1. orthorhombic Sr<sub>2</sub>CuF<sub>6</sub> (strontium copper fluoride) [Pba2]: ML-r2SCAN shifted to the HSE06 gap photon energy at which the direct absorption coefficient reaches 1 μm⁻¹ 5.33 eV
2. monoclinic V<sub>6</sub>In<sub>9</sub>Ag<sub>15</sub>Rh<sub>5</sub>O<sub>40</sub> [Cc]: ML-r2SCAN shifted to the HSE06 gap photon energy at which the direct absorption coefficient reaches 1 μm⁻¹ 1.99 eV
3. BaYO2F [P21/m]: ML-r2SCAN shifted to the HSE06 gap photon energy at which the direct absorption coefficient reaches 1 μm⁻¹ 5.58 eV
4. hexagonal HBiCr<sub>2</sub>O<sub>4</sub> [P-6m2]: ML-r2SCAN+U shifted to the HSE06 gap photon energy at which the direct absorption coefficient reaches 1 μm⁻¹ 3.10 eV
5. Ba2Ca7F18 [P-1]: ML-r2SCAN shifted to the HSE06 gap photon energy at which the direct absorption coefficient reaches 1 μm⁻¹ 9.21 eV
6. AlO(OH) [I4/m]: ML-r2SCAN shifted to the HSE06 gap photon energy at which the direct absorption coefficient reaches 1 μm⁻¹ 7.62 eV
7. triclinic C<sub>11</sub>H<sub>10</sub>LiCl<sub>4</sub>N [P-1]: ML-r2SCAN+rVV10 shifted to the HSE06 gap photon energy at which the direct absorption coefficient reaches 1 μm⁻¹ 3.77 eV
8. monoclinic H<sub>4</sub>Cl<sub>3</sub>F<sub>5</sub> [C2]: ML-r2SCAN+U shifted to the HSE06 gap photon energy at which the direct absorption coefficient reaches 1 μm⁻¹ 5.17 eV
9. orthorhombic Sr<sub>3</sub>Ce<sub>3</sub>Mg<sub>6</sub>W<sub>6</sub>N<sub>22</sub> [Amm2]: ML-r2SCAN shifted to the HSE06 gap photon energy at which the direct absorption coefficient reaches 1 μm⁻¹ 2.06 eV
10. triclinic C<sub>10</sub>H<sub>26</sub>Cl<sub>2</sub>Mn<sub>6</sub>NiO<sub>8</sub> [P-1]: ML-r2SCAN+rVV10 shifted to the HSE06 gap photon energy at which the direct absorption coefficient reaches 1 μm⁻¹ 4.20 eV
11. monoclinic InZr<sub>3</sub>F<sub>15</sub> (indium zirconium fluoride) [C2/c]: ML-r2SCAN shifted to the HSE06 gap photon energy at which the direct absorption coefficient reaches 1 μm⁻¹ 8.00 eV
12. tetragonal Sc<sub>2</sub>VO<sub>4</sub>(TaO<sub>4</sub>) [I-4m2]: ML-r2SCAN shifted to the HSE06 gap photon energy at which the direct absorption coefficient reaches 1 μm⁻¹ 4.51 eV
13. C6H4BO2I [C2/c]: ML-r2SCAN+rVV10 shifted to the HSE06 gap photon energy at which the direct absorption coefficient reaches 1 μm⁻¹ 4.34 eV
14. monoclinic Sr<sub>4</sub>AgTa<sub>3</sub>O<sub>12</sub> (strontium silver tantalum oxide) [P2<sub>1</sub>/c]: ML-r2SCAN shifted to the HSE06 gap photon energy at which the direct absorption coefficient reaches 1 μm⁻¹ 4.12 eV
15. MnAsO4 [P21/c]: ML-r2SCAN+U shifted to the HSE06 gap photon energy at which the direct absorption coefficient reaches 1 μm⁻¹ 3.09 eV
16. tetragonal aurous chloride [I4<sub>1</sub>/amd]: ML-r2SCAN shifted to the HSE06 gap + spin-orbit coupling photon energy at which the direct absorption coefficient reaches 1 μm⁻¹ 2.18 eV
17. triclinic In<sub>9</sub>W<sub>11</sub>Se<sub>22</sub>S<sub>8</sub> [P-1]: ML-r2SCAN shifted to the HSE06 gap photon energy at which the direct absorption coefficient reaches 1 μm⁻¹ 1.23 eV
18. Ba2Ni(PO4)2 [P21/c]: ML-r2SCAN+U shifted to the HSE06 gap photon energy at which the direct absorption coefficient reaches 1 μm⁻¹ 5.60 eV
19. Cs2CoI2Br2 [I4/mmm]: ML-r2SCAN+rVV10 shifted to the HSE06 gap photon energy at which the direct absorption coefficient reaches 1 μm⁻¹ 3.39 eV
20. Na2CeSc3InAsSe10 [P2/m]: ML-r2SCAN+rVV10 shifted to the HSE06 gap photon energy at which the direct absorption coefficient reaches 1 μm⁻¹ 2.14 eV
21. monoclinic Na<sub>3</sub>AlSc<sub>2</sub>Te<sub>6</sub> (sodium aluminum scandium telluride) [C2/m]: ML-r2SCAN+rVV10 shifted to the HSE06 gap photon energy at which the direct absorption coefficient reaches 1 μm⁻¹ 1.96 eV
22. trigonal Rb<sub>2</sub>KBi<sub>2</sub>F<sub>9</sub> (rubidium potassium bismuth fluoride) [P321]: ML-r2SCAN+rVV10 shifted to the HSE06 gap photon energy at which the direct absorption coefficient reaches 1 μm⁻¹ 5.79 eV
23. orthorhombic aluminium antimonide [Fmmm]: ML-r2SCAN+rVV10 shifted to the HSE06 gap photon energy at which the direct absorption coefficient reaches 1 μm⁻¹ 1.82 eV
24. cubic Rb<sub>2</sub>KInCl<sub>6</sub> (rubidium potassium indium chloride) [Fm-3m]: ML-r2SCAN+rVV10 shifted to the HSE06 gap photon energy at which the direct absorption coefficient reaches 1 μm⁻¹ 5.53 eV